To the reader: each result here is what a machine-learned model estimates the named functional would give, not a calculation or measurement. Some random noise has been added.

For the pairing energy (isolated neutral defects minus neutral pair, positive if bound) for the W_Al substitutional defect with substitutional Mo on the Al site as its nearest neighbour in zinc-blende AlAs, the ML-HSE06 value is about 0.4 eV.
System: interstitial N at the plane of contact between Mo and Ge(111) (remark: an idealized interface); functional: ML-r2SCAN; interface segregation energy: about -2.74 eV.
If ML-HSE06 is used for the first-neighbour pair formed by an interstitial Hf atom and the Pd interstitial in AlN (P63mc), the resulting neutral complex binding energy is 2.53 eV.
Within the ML-r2SCAN approximation, the segregation energy (minimum dopant energy over interface sites minus its energy within the semiconductor) for the B_i defect at the interface that Si(110) forms with Be (remark: an idealized interface) takes the value -3.2 eV.
For the pairing energy (isolated neutral defects minus neutral pair, positive if bound) of one Zr atom in an interstitial position paired with Ti at an interstitial site at nearest-neighbour distance in Si, ML-HSE06 yields about 1.2 eV.
The value we adopt for the ML-HSE06 neutral-pair binding energy of Nb substituting for Ti directly beside interstitial Ag in TiO2 (I41/amd) is -0.1 eV.
